Estimated by a model fitted to DFT

CaH$_{2}$ (001) covered by Zn$_{2}$V$_{2}$O$_{7}$ (110) by ML-predicted r2SCAN+rVV10 => work of separation 0.95 J m-2
ScB$_{2}$ (10-11) covered by AuSn$_{4}$ (010) by ML-predicted r2SCAN+rVV10 => work of separation 1.83 J m-2
ZnTe (110) covered by Pb$_{2}$ZrTiO$_{6}$ (110) [perovskite (100)] by ML-predicted r2SCAN+rVV10 => work of separation 0.53 J m-2
BiO$_{2}$ (100) covered by NbGa$_{3}$ (001) by ML-predicted r2SCAN+rVV10 (remark: this method failed a lab check: work of separation) => work of separation 2.62 J m-2
Ru (0001) covered by Mo$_{2}$B (211) by ML-predicted r2SCAN+rVV10 => work of separation 5.54 J m-2
Pna21 BiInO3(100) on R-3m Ba3As2O8(01-12) by ML-predicted r2SCAN+rVV10 => work of separation 0.78 J m-2
KNdS$_{2}$ (0001) covered by YCo$_{5}$ (11-21) by ML-predicted r2SCAN+rVV10 (remark: this method failed a lab check: work of separation) => work of separation 0.51 J m-2
Pd$_{4}$S (001) covered by LaTe (100) by ML-predicted r2SCAN+rVV10 => work of separation 2.73 J m-2
CoSn$_{2}$ (101) covered by Zr$_{3}$O (10-11) by ML-predicted r2SCAN+rVV10 => work of separation 2.62 J m-2
SnO$_{2}$ (100) covered by Re (0001) by ML-predicted r2SCAN+rVV10 (remark: this method failed a lab check: work of separation) => work of separation 2.88 J m-2
LaGa$_{2}$ (0001) covered by As (0001) by ML-predicted r2SCAN+rVV10 => work of separation 1.87 J m-2
BaSiF$_{6}$ (10-10) covered by B (01-12) by ML-predicted r2SCAN+rVV10 => work of separation 0.66 J m-2
Pm-3m HfRu(100) on P63/mmc Hf2S(10-12) by ML-predicted r2SCAN+rVV10 => work of separation 4.97 J m-2
Ni$_{3}$Si (111) covered by SrMg (110) by ML-predicted r2SCAN+rVV10 => work of separation 2.37 J m-2
PrCd (111) covered by Ag (100) by ML-predicted r2SCAN+rVV10 => work of separation 1.94 J m-2
NdCd (110) covered by Ni$_{3}$Sn$_{4}$ (001) by ML-predicted r2SCAN+rVV10 => work of separation 2.14 J m-2